Learned estimates of DFT results for real and hypothetical materials (not first-principles results).

We ran ML-DFT (r2SCAN) on BaZnGa₂Sn (space group Imm2) and found that its reflectance (550 nm) is 57.9 %.
When LiSr2ClO6 (space group Fm-3m) is calculated with ML-DFT (r2SCAN), the predicted gap slope with log volume is -3.15 eV.
When RbNaCdTe₂ (space group I-4m2) is calculated with ML-r2SCAN+rVV10 shifted to the HSE06 gap, the refractive index at 589 nm (along c) is 2.68.
We ran ML-DFT (r2SCAN) on Y2RuAg2 (space group I4/mmm) and found that its Young's modulus is 105 GPa.
When Rb₂LiGa₂F₉ (space group Fm-3m) is calculated with ML-r2SCAN + spin-orbit coupling, the conduction spin splitting coefficient α is 0.0000 eV Å.
We ran ML-DFT (r2SCAN) on SmThSiS₆ (space group P1) (remark: 4f moments left out) and found that its net magnetic moment is 0.000 μB per atom.
When MoGaAl₄ (space group P6₃22) is calculated with ML-DFT (r2SCAN), the colour CIELAB (L*) is 80.7.
We ran ML-r2SCAN+rVV10 on LaBSe3 (space group P-4) (at 300 K) and found that its lattice thermal conductivity (c) is 1.58 W/(m K).
When Sr2Rh3PtSi4 (space group P-4m2) is calculated with ML-DFT (r2SCAN), the resistivity times mean free path is 13.6 ×10⁻¹⁶ Ω m².
When Tl₂GeTe₅ (space group P-1) is calculated with ML-r2SCAN+rVV10, the density is 6.69 g/cm³.
We ran ML-r2SCAN+U on Sc₄Cr₂AsPO₁₂ (space group C2) and found that its vibrational free energy (50 K) is 75.1 meV/atom.
When the CoPt (100) [P4/mmm]/V₃Sb (100) [Pm-3n] interface is calculated with ML-r2SCAN+rVV10, the contact potential is 1.14 eV.
When K₁₄Mn₂Co₉F₃₆ (space group P-1) is calculated with ML-r2SCAN+U, the predicted least direct gap is 2.40 eV.
We ran ML-r2SCAN+rVV10 shifted to the HSE06 gap on CsScS6 (space group P-1) and found that its birefringence at long wavelengths is 0.30.
We ran ML-r2SCAN+rVV10 shifted to the HSE06 gap on Rb₂NaInSb₂ (space group Cmce) and found that its efficiency of an ideal solar cell 0.5 μm thick by direct absorption is 27.6 %.
We ran ML-r2SCAN+U on Mg₁₃Mn₁₄O₄₂ (space group R-3) and found that its lead of parallel spins over the best other order is 1 meV per magnetic atom.